A fitted model's guesses for possibly hypothetical materials:

| Crystal | Theory | Remark | Result |
|---|---|---|---|
| interface of In0.125Al0.8125Ga0.0625As with InxAl1−xP (x = 0.9375) (substrate: AlAs(001)) | ML-HSE06+SOC | this method failed a lab check | conduction band step from In0.125Al0.8125Ga0.0625As to In0.9375Al0.0625P -0.31 eV |
| interface of InxAl1−xAs (x = 0.875) with InxAl1−xSb (x = 0.0625) (substrate: GaSb(001)) | ML-HSE06+SOC | this method failed a lab check | conduction band step from In0.875Al0.125As to In0.0625Al0.9375Sb 1.25 eV |
| interface of In0.875Ga0.125As0.625P0.375 with InxGa1−xP (x = 0.375) (substrate: InP(001)) | ML-HSE06+SOC | this method failed a lab check | conduction band step from In0.875Ga0.125As0.625P0.375 to In0.375Ga0.625P 0.48 eV |
| In0.3125Ga0.6875As0.3125Sb0.6875/In0.75Ga0.25P on InAs(001) | ML-HSE06+SOC | this method failed a lab check | conduction band step from In0.3125Ga0.6875As0.3125Sb0.6875 to In0.75Ga0.25P -0.04 eV |
| interface of InxGa1−xAs (x = 0.6875) with CdxMg1−xSe (x = 0.0625) (substrate: GaP(001)) | ML-HSE06+SOC | this method failed a lab check | conduction band step from In0.6875Ga0.3125As to Cd0.0625Mg0.9375Se 0.49 eV |
| interface of Si1−xGex (x = 0.9375) with InxAl1−xP (x = 0.125) (substrate: GaAs(001)) | ML-HSE06+SOC | this method failed a lab check | conduction band step from Si0.0625Ge0.9375 to In0.125Al0.875P -0.29 eV |
| interface of In0.75Ga0.25As0.8125Sb0.1875 with In0.5625Al0.25Ga0.1875As (substrate: InP(001)) | ML-HSE06+SOC | this method failed a lab check | conduction band step from In0.75Ga0.25As0.8125Sb0.1875 to In0.5625Al0.25Ga0.1875As 0.29 eV |
| interface of In0.125Al0.375Ga0.5N with In0.1875Al0.6875Ga0.125N (substrate: ZnO(0001)) | ML-HSE06+SOC | this method failed a lab check | conduction band step from In0.125Al0.375Ga0.5N to In0.1875Al0.6875Ga0.125N 0.21 eV |
| interface of GaAs1−xSbx (x = 0.3125) with Al0.1875Ga0.8125As0.625P0.375 (substrate: GaAs(001)) | ML-HSE06+SOC | this method failed a lab check | conduction band step from GaAs0.6875Sb0.3125 to Al0.1875Ga0.8125As0.625P0.375 0.22 eV |
| interface of InxGa1−xAs (x = 0.875) with In0.6875Al0.125Ga0.1875As (substrate: InP(001)) | ML-HSE06+SOC | this method failed a lab check | conduction band step from In0.875Ga0.125As to In0.6875Al0.125Ga0.1875As 0.20 eV |
| interface of InxGa1−xAs (x = 0.5625) with In0.8125Al0.1875As0.9375P0.0625 (substrate: In0.8125Al0.1875P(001)) | ML-HSE06+SOC | this method failed a lab check | conduction band step from In0.5625Ga0.4375As to In0.8125Al0.1875As0.9375P0.0625 0.13 eV |
| ZnO/In0.1875Al0.8125N on ZnO(0001) | ML-HSE06+SOC | this method failed a lab check | conduction band step from ZnO to In0.1875Al0.8125N 0.72 eV |